Properties predicted by machine learning for possibly hypothetical materials (not first-principles results):

When Al2CsSe2 in Amm2, orthorhombic is calculated with ML-r2SCAN+rVV10, the shear modulus is 12.4 GPa.
We ran ML-r2SCAN on Ce2Zn3Cr4Si3Ge6 in Pmmm and found that its shear modulus is 75 GPa.